# ML estimates for materials that may not exist (not calculations)

Compound & Space group & Functional & Remark & Result \\
\hline
S$_{0.79}$Ge$_{0.11}$As$_{0.1}$ glass & - & ML-r2SCAN+D3 & a learned potential made the glass & formation energy -0.08 eV/atom \\
BaScBS4 & P21/m & ML-r²SCAN & - & electronic permittivity 5.84 \\
Sr$_{2}$GeBi$_{4}$S$_{10}$ & P4$_{2}$/mbc & ML-r2SCAN+rVV10 & - & bulk modulus 42.8 GPa \\
Sc$_{3}$GeAg$_{4}$ & Pmma & ML-r²SCAN & - & predicted band gap 0.00 eV \\
MgB$_{4}$ (100) (Pnma) with a FeSe$_{2}$ (010) (Pnnm) overlayer & - & ML-r2SCAN+rVV10 & this method failed a lab check & work of separation 1.15 J/m² \\
SnTa$_{2}$TeO$_{10}$ & P1 & ML-r2SCAN+rVV10 & - & predicted band gap 2.85 eV \\
Ba$_{2}$Cu$_{2}$Si & P-31m & ML-r²SCAN & - & plasma frequency 2.39 eV \\
Tl$_{8}$C$_{4}$S$_{3}$O$_{9}$ & Cmc2$_{1}$ & ML-r²SCAN & - & electronic permittivity by r2SCAN 4.69 \\